Estimates from a network trained on simulations for known or invented materials (not simulated directly):

Compound & Symmetry & System & Functional & Formation energy E_f [eV] \\
\hline
Sr3B2N4 & Pnna, no. 52 & V_N^{0} center, N-rich limit & ML-r2SCAN+rVV10 & 3.99 \\
Cr4Tl4TeAsS12 & P21/c, no. 14 & V_S^{0} center, S-rich limit & ML-r2SCAN+rVV10 & 0.44 \\
InPt3 & I4/mmm, no. 139 & V_In^{0} center, In-rich limit & ML-r2SCAN & 2.91 \\
Ti2Ca3O7 & Ccce, no. 68 & V_O^{0} center, O-rich limit & ML-r2SCAN & 5.38 \\